Sc2PdCu2 in I4/mmm was studied in ML-PBEsol, where its ρ(300 K) equals 13.8 μΩ·cm.
A neutral Cu vacancy in Cu2InGaTe4 in I-4 (at the Cu-rich extreme) was studied in ML-r²SCAN, where its formation enthalpy equals 0.10 eV.
Within ML-r²SCAN, La2Pt3Sn5 in Cmc21 is found to have a plasma energy of 2.54 eV.
trigonal Co2AlSi2(0001) covered by rhombohedral Bi2Te3(0001) was studied in ML-r2SCAN+rVV10 (remark: this method failed a lab check), where its work of separation W_sep equals 0.62 J/m^2.
Within ML-r²SCAN, CaSn(PO4)2 in C2/c is found to have a static dielectric constant κ of 8.3.
Within ML-r2SCAN+rVV10 with HSE06 band edges, a polar orthorhombic ZrO2(110)/orthorhombic Si2CN4(100) stack is found to have a ΔEv (ZrO2 relative to Si2CN4) of -1.22 eV.
Within ML-HSE06 + SOC, CdS/Al0.4375Ga0.5625As0.25Sb0.75 on InP(001) (remark: this method failed a lab check) is found to have a ΔEc (Al0.4375Ga0.5625As0.25Sb0.75 relative to CdS) of 1.00 eV.
A substitutional Sr impurity at the Cs site in CsAsO3 in P21/c was studied in ML-HSE06 (remark: further charges may be stable), where its (0/−) charge transition level above the VBM equals 4.19 eV.
a rhombohedral LaAlO3(11-20)/cubic Mg2Ge(111) stack was studied in ML-r2SCAN+rVV10 with HSE06 band edges, where its ΔEv (LaAlO3 relative to Mg2Ge) equals -4.52 eV.
A (0001)-oriented surface of TiTc2 in P63/mmc was studied in ML-r²SCAN, where its work function Φ equals 3.34 eV.
Within ML-r²SCAN, amorphous Zr34Ta27Si22Ti17 oxide (remark: a learned potential made the glass) is found to have a static dielectric constant ε0 of 16.0.
amorphous As16Te22S24Se38 was studied in ML-r2SCAN+rVV10 (remark: a learned potential made the glass), where its formation energy equals 0.05 eV atom⁻¹.
A substitutional S impurity at the N site in lutetium carbodiimide in R-3c was studied in ML-r2SCAN with HSE06 band edges (remark: further charges may be stable), where its (+/0) charge transition level above the VBM equals 2.95 eV.
Within ML-r²SCAN, Y5Ni2Se2 in Cmcm is found to have a formation energy of -1.06 eV atom⁻¹.
Within ML-r2SCAN+rVV10 with HSE06 band edges, I41/amd TiO2(101) on I4/mmm Ba2ZrO4(001) is found to have a ΔEv (TiO2 relative to Ba2ZrO4) of -1.54 eV.
amorphous Si70B30 oxynitride with 27% N was studied in ML-r2SCAN+rVV10 (remark: a learned potential made the glass), where its density ρ equals 2.28 g/cm³.
Within ML-HSE06, a (301)-oriented surface of In2SnS4 in Pnma (from the bulk band edges) is found to have an ionization potential (IP) of 5.97 eV.
Within ML-r2SCAN+rVV10, cubic antiperovskite Ca3PN(110) covered by cubic YN(100) (remark: this method failed a lab check) is found to have a work of separation W_sep of 0.85 J/m^2.
Within ML-HSEsol, Ca24Zn8Te31S in R3m is found to have a predicted electronic band gap of 1.98 eV.
Within ML-r²SCAN, a dilute Sn solute in Cu in Fm-3m is found to have an impurity solution energy relative to its pure element of 0.53 eV.
Nb2Si in P2/c was studied in ML-r²SCAN, where its predicted electronic band gap equals 0.00 eV.
Within ML-HSE06, La3NiAlS7 in P63 is found to have an optical permittivity ε_opt of 6.04.
Within ML-r2SCAN with HSE06 band edges, La on Ba's site in BaSr2O3 in Immm (remark: further charges may be stable) is found to have a (+/0) charge transition level above the VBM of 3.93 eV.
a-Ga0.83Ba0.12Mg0.05O1.137N0.185 was studied in an ML model of a learned potential, where its density ρ equals 4.35 g/cm³.
Ag6Ta2O5(NbO4)2 in C2/c was studied in ML-r²SCAN, where its shear modulus equals 21.7 GPa.
Within ML-r2SCAN with HSE06 band edges, a S vacancy in InAlS2 in C2/m (optimal growth conditions for forming the defect) (remark: further charges may be stable) is found to have a formation energy (EF = Eg/2) of 1.52 eV.
amorphous ZrO2 with a crystalline YTiC2 metal gate, with 4.5 interfacial O atoms per nm² was studied in ML-r²SCAN (remark: a learned potential made the glass; this method failed a lab check), where its effective work function (EWF) equals 3.52 eV.
Within ML-HSE06, on the structure from r2SCAN+U, Li4V3NiBiO9 in C2 is found to have an optical permittivity ε_opt of 5.33.
tetragonal CuInSe2(110) covered by cubic VN(100) was studied in ML-r2SCAN+rVV10 (remark: this method failed a lab check), where its work of separation W_sep equals 0.72 J/m^2.
Within ML-r2SCAN+rVV10, Cs3OsN3 in P63/m is found to have a shear modulus of 10.0 GPa.
A (001)-oriented surface of NiMnP2O7 in C2 was studied in ML-r²SCAN, where its ionization potential (IP) equals 6.17 eV.
Within ML-r2SCAN+rVV10, a-(SiO2)0.711(CaO)0.178(Al2O3)0.067(Na2O)0.044 (remark: a learned potential made the glass) is found to have a modulus of elasticity in tension of 67 GPa.